Surrogate-model predictions

| Formula | Symmetry | Case | Functional | Result |
|---|---|---|---|---|
| 4H-SiC | P6_3mc, No. 186 | complex of As incorporated on the Si sublattice and Be incorporated on the C sublattice | ML-estimated HSE | association energy (As_Si⁺¹ + Be_C⁻¹ -> (As_Si-Be_C)⁰, positive = bound) 1.52 eV |
| m-HfO2 | - | complex of P incorporated on the Hf sublattice and an O self-interstitial | ML-estimated HSE | association energy (P_Hf⁺¹ + O_i⁻² -> (P_Hf-O_i)⁻¹, positive = bound) 1.37 eV |